ML estimates for materials that may not exist (not calculations).

zinc oxide (0001̄)/dizirconium silicide interface | ML-r2SCAN with HSE06 band edges (remark: this method failed a lab check) | n-type Schottky barrier 0.13 eV
c-BN(001)/V₃Ir interface | ML-r2SCAN with HSE06 band edges (remark: this method failed a lab check) | n-type Schottky barrier 3.37 eV
cadmium telluride (001)/Pt₃Pb interface | ML-r2SCAN with HSE06 band edges (remark: this method failed a lab check) | n-type Schottky barrier 0.37 eV
HfRh3 on Si(111) | ML-r2SCAN with HSE06 band edges (remark: this method failed a lab check) | n-type Schottky barrier 0.60 eV
H-terminated diamond(001)/WNi₄ interface | ML-r2SCAN with HSE06 band edges (remark: this method failed a lab check) | n-type Schottky barrier 4.89 eV
silicon(110)/Ti₂Pd interface, with Cl segregation | ML-r2SCAN with HSE06 band edges (remark: this method failed a lab check) | n-type Schottky barrier 0.32 eV
VPt2 on AlGaN2(10-10) | ML-r2SCAN with HSE06 band edges (remark: this method failed a lab check) | n-type Schottky barrier 1.88 eV
YPt2 on AlGaN2(0001) | ML-r2SCAN with HSE06 band edges (remark: this method failed a lab check) | n-type Schottky barrier 1.99 eV
CuGa2 on BAs(001) | ML-r2SCAN with HSE06 band edges (remark: this method failed a lab check) | n-type Schottky barrier 1.34 eV
zinc selenide (001)/ZrGa₂ interface | ML-r2SCAN with HSE06 band edges (remark: this method failed a lab check) | n-type Schottky barrier 0.93 eV
silicon(111)/Yb₃Ge₅ interface, with Ag segregation | ML-r2SCAN with HSE06 band edges (remark: this method failed a lab check) | n-type Schottky barrier 0.33 eV
H-terminated diamond(111)/TiRe interface | ML-r2SCAN with HSE06 band edges (remark: this method failed a lab check) | n-type Schottky barrier 4.62 eV
Pt3In on Si(110) | ML-r2SCAN with HSE06 band edges (remark: this method failed a lab check) | n-type Schottky barrier 0.68 eV
gallium nitride (0001̄)/titanium disilicide interface | ML-r2SCAN with HSE06 band edges (remark: this method failed a lab check) | n-type Schottky barrier 0.56 eV
6H-SiC(0001̄)/cobalt monosilicide interface | ML-r2SCAN with HSE06 band edges (remark: this method failed a lab check) | n-type Schottky barrier 1.07 eV
AlGaN₂(0001)/Ta₃B₄ interface | ML-r2SCAN with HSE06 band edges (remark: this method failed a lab check) | n-type Schottky barrier 2.27 eV